These calculated values have been blurred a little, so none is exact.

Turning to Ga on Al's site next to S on N's site in wurtzite AlN (P63mc), the approximate DFT (r2SCAN) lowest energy found at a separation of 4.37 Å relative to the nearest-neighbor pair (charge state +1) amounts to 0.07 eV.
Note on Al on C's site next to O on C's site in C (Fd-3m): lowest energy found at a separation of 2.95 Å relative to the nearest-neighbor pair (charge state +1) with approximate DFT (r2SCAN) is 3.0 eV.
Modelling Ga on Zr's site next to Ti on Zr's site in monoclinic ZrO2 (P21/c) with approximate DFT (r2SCAN), one finds that the lowest energy found at a separation of 4.56 Å relative to the nearest-neighbor pair (charge state -1) is 0.27 eV.
The entry for the complex formed by an aluminum substitutional on silicon and a phosphorus substitutional on carbon (Al_Si–P_C) in 4H-SiC (P63mc) records the approximate DFT (r2SCAN) lowest energy found at a separation of 3.15 Å relative to the nearest-neighbor pair (charge state 0) as about 0.04 eV.
Turning to the complex formed by a substitutional arsenic dopant and a substitutional germanium dopant (As_C–Ge_C) in cubic diamond (C), the approximate DFT (r2SCAN) lowest energy found at a separation of 2.95 Å relative to the nearest-neighbor pair (charge state +1) amounts to about -2.6 eV.
Estimated lowest energy found at a separation of 3.26 Å relative to the nearest-neighbor pair (charge state 0) for the complex formed by a fluorine substitutional on oxygen and a scandium substitutional on hafnium (F_O–Sc_Hf) in ferroelectric orthorhombic HfO2 (approximate DFT (r2SCAN)): about 0.39 eV.
The predicted lowest energy found at a separation of 4.77 Å relative to the nearest-neighbor pair (charge state +1) for the complex formed by an aluminum substitutional on hafnium and a missing oxygen atom (Al_Hf–v_O) in monoclinic HfO2 (P21/c), using approximate DFT (r2SCAN), is 0.69 eV.
Here the lowest energy found at a separation of 3.22 Å relative to the nearest-neighbor pair (charge state 0) for the complex formed by a calcium substitutional on aluminum and a fluorine substitutional on oxygen (Ca_Al–F_O) in alpha-Al2O3 (R-3c) is given by approximate DFT (r2SCAN) as about 0.5 eV.
For the lowest energy found at a separation of 4.16 Å relative to the nearest-neighbor pair (charge state +1) of the complex formed by a chlorine substitutional on oxygen and a gallium substitutional on aluminum (Cl_O–Ga_Al) in α-Al2O3 (R-3c), approximate DFT (r2SCAN) yields about 0.03 eV.
Evaluating the lowest energy found at a separation of 4.54 Å relative to the nearest-neighbor pair (charge state +1) for Ta on Hf's site next to Zr on Hf's site in monoclinic HfO2 (P21/c) with approximate DFT (r2SCAN) gives 0.17 eV.
Checked the approximate DFT (r2SCAN) lowest energy found at a separation of 4.21 Å relative to the nearest-neighbor pair (charge state +2) for the complex formed by a fluorine substitutional on oxygen and a fluorine substitutional on oxygen (F_O–F_O) in periclase (MgO) and got -0.22 eV.
Note that the approximate DFT (r2SCAN) lowest energy found at a separation of 4.5 Å relative to the nearest-neighbor pair (charge state 0) for As on N's site next to As on N's site in wurtzite GaN (P63mc) is about -0.18 eV.
For the complex formed by a fluorine substitutional on oxygen and a lanthanum substitutional on zirconium (F_O–La_Zr) in monoclinic ZrO2, the approximate DFT (r2SCAN) lowest energy found at a separation of 3.96 Å relative to the nearest-neighbor pair (charge state 0) is 0.18 eV.
